Mg31PtC48 (Cm) was studied in ML-r²SCAN+rVV10, where its bulk modulus equals 113 GPa.
K2MnBr6 (Fm-3m) was studied in ML-r²SCAN+U+rVV10, where its mean electron effective mass equals 0.5 m_e.